Ag$_3$Sb deposited on InAlP$_2$(110)
functional: ML-r2SCAN
energy per unit interface area: 0.7 J/m²

TiRh3 on CdZnTe2(110)
functional: ML-r2SCAN
energy per unit interface area: 0.8 J/m²